Machine-learning estimates for known or invented materials (not calculations)

Calculations on amorphous Ca54H31Al15 (ρ = 2.305 g/cm³) with ML-r2SCAN with HSE06's shift (remark: a learned potential made the glass; this method failed a lab check) yield a refractive index at 633 nm of 2.376.